Within ML-r2SCAN meta-GGA, a-HfO2 covered by Sc3Pt (remark: a learned potential made the glass) is found to have a unrelaxed work of separation of 3.8 J/m².